All results below come from a machine-learned surrogate that estimates what the named method would give; none is a calculation or measurement. Some random noise has been added.

The table lists the estimated r2SCAN+rVV10 relaxed adhesion energy (work per area to split the interface, minimized over which surface keeps the impurity) for tungsten(110) in contact with Ti-terminated pentatitanium trisilicide (0001) across an interface containing 6.3 atoms of O per square nanometre (remark: this method has passed no lab check, and failed one on pairs that react) as 2.3 J/m^2.
For reference, the estimated HSE06 pair binding energy (positive means attraction) for neutral defects for a substitutional Sc atom adjacent to Fe at an interstitial site in diamond cubic Si is 2.3 eV.
Modelling interstitial Mo next to interstitial Na in cubic Sc2O3 (Ia-3) with estimated HSE06, one finds that the association energy (neutral pair from neutral constituents, positive means attraction) is about 0.20 eV.
In the case of the Re–Mo complex (Re_Ge–Moᵢ) in diamond-cubic Ge (Fd3̄m, cubic), the binding energy (positive if they attract) (between neutral defects) from estimated HSE06 is about 2.2 eV.
The value we adopt for the estimated r²SCAN segregation energy (negative when the best interface site is more stable than a site inside the semiconductor) of an extra H atom between lattice sites at the silicon(100) face beneath a layer of tantalum digermanide (remark: an idealized interface) is about -1.00 eV.
System: a vacancy of Ga next to interstitial Au in zinc-blende GaAs (F-43m); functional: estimated HSE06; binding energy for neutral defects (isolated defects minus complex): 3.5 eV.
As for the N-on-Si substitution at the Ni3Ge/silicon(100) interface (remark: an idealized interface), the segregation energy (minimum dopant energy over interface sites minus its energy within the semiconductor) with estimated r²SCAN comes out at about -2.3 eV.
The entry for Sr on C's site next to interstitial Pd in C (Fd-3m) records the estimated HSE06 binding energy (positive if they attract) (between neutral defects) as about 6.5 eV.
This section concerns a layer of tantalum(110) on a substrate of magnesium aluminate (001) with 1/4 ML of O sandwiched between them (remark: not checked against measurements), whose relaxed separation work (lower of the values for leaving the impurity on the film or on the substrate) in estimated r²SCAN is about 0.6 J/m^2.
